Output of a DFT surrogate (not first-principles results)

CsCeCdS3 (space group Cmcm); ML-DFT-HSE06; predicted band gap Eg: 3.2 eV
interface of InGaAs (81.25% In) with ZnS0.75Se0.0625Te0.1875 grown on GaAs(001); ML-HSE06+SOC (remark: this method failed a lab check); VBO (In0.8125Ga0.1875As − ZnS0.75Se0.0625Te0.1875): 1.0 eV
Cu2HgPS4 (space group #31), copper-on-phosphorus antisite defect (Cu_P), under the most favorable growth conditions for the defect; ML-r2SCAN with HSE06 band edges (remark: further charges may be stable); formation energy with the Fermi level at midgap: 1.1 eV
B26H24Cl2MnN4O8 (space group #2); ML-r2SCAN+rVV10; electron effective mass: 11 m₀